Within ML-DFT-HSE06, Co_{Te} in AgAlTe2 (I-42d) (remark: further charges may be stable) is found to have a charge-state transition level (0/-) referenced to the VBM of 0.74 eV.

O_{Se} in Mg5Se4S (Immm) was studied in ML-r2SCAN with HSE06 band edges (remark: further charges may be stable), where its charge-state transition level (0/-) referenced to the VBM equals 3.05 eV.

Within ML-DD-RSH-CAM, O_{i} in KBiWMoO8 (C2) (remark: further charges may be stable) is found to have a charge-state transition level (0/-) referenced to the VBM of 2.99 eV.

Within ML-DFT-HSE06, Gd_{Hf} in HfSnSi2O7 (C2) (remark: further charges may be stable; 4f levels left out) is found to have a charge-state transition level (0/-) referenced to the VBM of 0.63 eV.

Within ML-DFT-HSE06, N_{Se} in K3NbSe4 (Pnma) (remark: further charges may be stable) is found to have a charge-state transition level (0/-) referenced to the VBM of 0.86 eV.

Within ML-DFT-HSE06, Cr_{Sc} in BaCuScTe2Se (Cmcm) (remark: further charges may be stable) is found to have a charge-state transition level (0/-) referenced to the VBM of 0.48 eV.

Within ML-DFT-HSE06, Mg_{Np} in Y6NpO12 (R-3) (remark: further charges may be stable) is found to have a charge-state transition level (0/-) referenced to the VBM of 1.12 eV.

Within ML-r2SCAN with HSE06 band edges, interstitial Sc in Sc2AlGa3N6 (Imm2) (remark: further charges may be stable) is found to have a charge-state transition level (0/-) referenced to the VBM of 3.31 eV.

Within ML-DFT-HSE06, N_{Al} in InAl7N8 (Cm) (remark: further charges may be stable) is found to have a charge-state transition level (0/-) referenced to the VBM of 2.53 eV.

Within ML-DFT-HSE06, V_{Zn} in Tl2ZnSiSe4 (I-42m) (remark: further charges may be stable) is found to have a charge-state transition level (0/-) referenced to the VBM of 0.09 eV.

W_{Pr} in Pr2(HPO3)3·H2O (P21/c) was studied in ML-DD-RSH-CAM (remark: further charges may be stable; 4f levels left out), where its charge-state transition level (0/-) referenced to the VBM equals 7.23 eV.

Within ML-r2SCAN+rVV10 with HSE06 band edges, Sb_{i} in BaLiSb (Fm-3m) (remark: further charges may be stable) is found to have a charge-state transition level (0/-) referenced to the VBM of 0.60 eV.